Machine-learning estimates, not calculations

[ML-r²SCAN+rVV10] SrCO3(101)/KBr(100): interface separation energy = 0.3 J/m²
[ML-r²SCAN+rVV10] KPrO2(10-14)/Cu2GeSe3(010): interface separation energy = 0.8 J/m²
[ML-r²SCAN+rVV10] Pm-3m MgAu(111) on P-31m Ta2N(0001): interface separation energy = 3.1 J/m²
[ML-r²SCAN+rVV10] LaSn3(110)/Ru(10-11): interface separation energy = 3.3 J/m²
[ML-r²SCAN+rVV10] SrO(100)/LuNbO4(010): interface separation energy = 0.7 J/m²
[ML-r²SCAN+rVV10] ThIr5(11-21)/Pt2B(0001): interface separation energy = 3.9 J/m²
[ML-r²SCAN+rVV10] film of Sc(0001) on Y-terminated YB2(11−21) (aluminium diboride type) (remark: this method has passed no lab check, and failed one on pairs that react): work of interfacial separation per unit area = 2.1 J/m²
[ML-r²SCAN+rVV10] CuAl(001)/Hf2Si(001): interface separation energy = 3.8 J/m²
[ML-r²SCAN+rVV10] AgAlS2(103)/NaRhO2(0001): interface separation energy = 0.7 J/m²
[ML-r²SCAN+rVV10] Pnma YScO3(001) on P213 ZrOS(110): interface separation energy = 2.1 J/m²
[ML-r²SCAN+rVV10] Fm-3m Ag(100) on I-42m Cu2HgSiTe4(001) (remark: this method failed a lab check: work of separation): interface separation energy = 1 J/m²
[ML-r²SCAN+rVV10] Fm-3m VN(100) on P63/mmc Co(10-10): interface separation energy = 2.9 J/m²